Neural-network predictions for known or invented materials (not simulated directly):

ML-r2SCAN with hybrid band edges run on GaN/a-Ge0.9Nb0.1O1.25N0.53 interface (remark: a learned potential made the glass; this method failed a lab check) finished: electron barrier = 0.84 eV
ML-r²SCAN run on cubic Mg (space group No. 229), Ge at infinite dilution finished: heat of solution from its element = -0.24 eV
ML-r²SCAN run on hexagonal Li2Ti (space group No. 191), (10-11) surface finished: surface energy = 0.97 J/m²
ML-r²SCAN run on ZnGa/a-ZrO2 (remark: a learned potential made the glass) finished: unrelaxed work of separation = 0.86 J/m²
ML-r²SCAN run on stannite-type SnZnAg2S4, one silver and one zinc atom with their lattice sites swapped, charge: 0 finished: energy to exchange two nearby atoms = 0.26 eV
ML-r2SCAN+U run on CdW3(AsO4)6 (space group P1) (remark: without LO-TO splitting) finished: top optical phonon = 1065 cm⁻¹
ML-HSE run on tetragonal TeS (space group No. 84), S vacancy (remark: further charges may be stable) finished: transition level above valence band (+1/0) = 0.34 eV
ML-HSE run on cubic PdYSr2O6 (space group No. 225) finished: predicted band gap = 0.00 eV